{"compound": "triclinic Ni4P3In2(01-1) slab", "space_group": "P-1", "method": "ML-r2SCAN", "surface energy σ [J/m^2]": 0.8}
{"compound": "monoclinic Pb3Pa2Se8", "space_group": "C2/m", "method": "ML-r2SCAN", "ε(0)": 30}
{"compound": "cubic Zn(NO3)2 (zinc nitrate)", "space_group": "Pa-3", "method": "ML-r2SCAN", "hole effective mass [m_0]": 5}
{"compound": "monoclinic Ba3CaH2S3(001) slab", "space_group": "C2/c", "system": "from the bulk band edges", "method": "ML-HSE06", "ionisation energy [eV]": 4.8}
{"compound": "ZnS(100) [F-43m] with a NdCd(111) [Pm-3m] overlayer", "method": "ML-r²SCAN+rVV10 with HSE06 band edges", "remark": "this method failed a lab check; 4f levels left out", "ΦBn [eV]": 1.2}
{"compound": "AlBi2SiTe2", "space_group": "C222", "method": "ML-r2SCAN", "predicted energy band gap [eV]": 0.0}
{"compound": "hexagonal ZrSb2 (zirconium diantimonide)", "space_group": "P63/mmc", "system": "(21-30) slab", "method": "ML-r2SCAN", "surface energy σ [J/m^2]": 0.8}
{"compound": "YNi on β-Ga2O3(-201)", "method": "ML-r2SCAN", "interfacial energy γ [J/m^2]": -5.0}
{"compound": "amorphous Cu79H21 (mass density 2.310 g cm⁻³)", "method": "ML-r²SCAN+rVV10", "remark": "a learned potential made the glass", "energy of formation ΔEf [eV atom⁻¹]": 0.3}
{"compound": "CsBa2B5O10", "space_group": "P21/m", "method": "ML-HSE06", "high-frequency dielectric constant": 2.6}
{"compound": "orthorhombic YAlO3 (yttrium orthoaluminate)", "space_group": "Pnma", "system": "neutral Y vacancy, Y-rich", "method": "ML-r2SCAN", "defect formation energy [eV]": 14.3}
{"compound": "InGaAs2", "space_group": "P-4m2", "system": "As on In's site", "method": "ML-r²SCAN+rVV10 with HSE06 band edges", "remark": "further charges may be stable", "(+/0) CTL above the VBM [eV]": 0.6}
{"compound": "monoclinic Be2CuHgP4O14", "space_group": "P21/c", "method": "ML-r2SCAN", "hole effective mass [m_0]": 16}
{"compound": "amorphous Zn37In32Sn23Hf8 oxide", "method": "ML-r2SCAN", "remark": "a learned potential made the glass", "static dielectric constant ε0": 16}
{"compound": "monoclinic Sr3Al2As4", "space_group": "C2/c", "system": "Mg substituting for Al", "method": "ML-HSE06", "remark": "further charges may be stable", "(0/-) CTL above the VBM [eV]": 0.0}
{"compound": "amorphous Ta46N35Si11O8 (mass density 2.915 g cm⁻³)", "method": "ML-r²SCAN+rVV10", "remark": "a learned potential made the glass", "elastic modulus [GPa]": 284}
{"compound": "Fm-3m LaMg3(100) on Fm-3m Cu(110), fit 3", "method": "ML-r²SCAN+rVV10", "remark": "this method failed a lab check", "W_sep [J/m^2]": 2.6}
{"compound": "SrGeN2", "space_group": "Cmce", "system": "Nd on Ge's site, in the growth that favours it most", "method": "ML-r²SCAN with HSE06 band edges", "remark": "further charges may be stable", "formation energy with the Fermi level at midgap [eV]": 3.0}
{"compound": "Ba2GeZn", "space_group": "Amm2", "method": "ML-r²SCAN+rVV10", "bulk modulus B [GPa]": 27}
{"compound": "orthorhombic InSb3O6", "space_group": "Pbca", "system": "Sb vacancy, in the growth that favours it most", "method": "ML-r²SCAN with HSE06 band edges", "remark": "further charges may be stable", "formation energy with the Fermi level at midgap [eV]": 2.6}
{"compound": "amorphous 57.3Ta2O5-29.1SiO2-13.7Y2O3 (mol%)", "method": "ML-r²SCAN with HSE06's shift", "remark": "a learned potential made the glass; this method failed a lab check", "predicted optical band gap (Tauc) [eV]": 4.9}
{"compound": "amorphous 59Ta2O5-36.1MgO-4.9Nb2O5 (mol%)", "method": "ML-r²SCAN+rVV10", "remark": "a learned potential made the glass", "ρ [g/cm^3]": 7.0}
{"compound": "monolayer SnSe on Al(100)", "method": "ML-r²SCAN+rVV10 with HSE06 band edges", "remark": "this method failed a lab check", "ΦBn [eV]": 0.7}
{"compound": "monoclinic ScZrPd3", "space_group": "C2/m", "method": "ML-r2SCAN", "ħω_p [eV]": 3.2}